Estimated by a model fitted to DFT

baddeleyite-type HfO2, Li_Hf–Br_O complex; ML-estimated HSE06; E_bind ((Br_O–Li_Hf)^{+2} from Br_O^{+1} + Li_Hf^{+1}, > 0 is attractive): 2.9 eV
4H-SiC in P63mc, Li_i–C_i complex; surrogate HSE06; E_bind ((C_i–Li_i)^{-1} from C_i^{-2} + Li_i^{+1}, > 0 is attractive): 2.7 eV
sapphire (Al2O3), Na_i–As_Al complex; ML-estimated HSE06 (remark: shallow levels aren't counted); (−2/−3) defect level below the bottom of the conduction band: 0.43 eV